Estimates for ideal, clean interfaces

According to surrogate r2SCAN+rVV10, a Pnma BaCeO3 (001)/Pnma LaYO3 (001) stack has an ideal work of separation of 2.4 J/m2.

At the surrogate r2SCAN+rVV10 level, Cmcm Pd3S(110) on Im-3m W(110) shows an ideal work of separation of 4.1 J/m2.

At the surrogate r2SCAN+rVV10 level, a Pn-3m Ag2O (100)/Aea2 Si2CN4 (100) stack shows an ideal work of separation of 1.7 J/m2.

According to surrogate r2SCAN+rVV10, a P-62m Pd2Si (0001)/P6_3/mmc La (0001) stack has an ideal work of separation of 3.2 J/m2.

According to surrogate r2SCAN+rVV10, Pm-3m LaB6(111) on P63/mmc Ti(10-11) has an ideal work of separation of 3.7 J/m2.

According to surrogate r2SCAN+rVV10, a Fd-3m Si (110)/P-3m1 MgBr2 (0001) stack has an ideal work of separation of 0.2 J/m2.

According to surrogate r2SCAN+rVV10, a Fm-3m Pt (111)/P4/nmm LaCuOSe (100) stack (remark: this method failed a lab check: work of separation) has an ideal work of separation of 1.6 J/m2.

According to surrogate r2SCAN+rVV10, a Pm-3m LaSn3 (111)/R-3m PtTe (0001) stack has an ideal work of separation of 1 J/m2.

According to surrogate r2SCAN+rVV10, a P6/mmm TiB2 (10-12)/Pm-3n V3Sb (100) stack has an ideal work of separation of 4.2 J/m2.

At the surrogate r2SCAN+rVV10 level, Im-3m Na(110) on Pmmn Cu3Ge(100) shows an ideal work of separation of 1.3 J/m2.

According to surrogate r2SCAN+rVV10, Pm-3m LaMg(110) on P6422 TaSi2(10-10) has an ideal work of separation of 3 J/m2.

According to surrogate r2SCAN+rVV10, a P4_2/mnm SnO2 (100)/C2/m As2Te3 (201) stack has an ideal work of separation of 0.3 J/m2.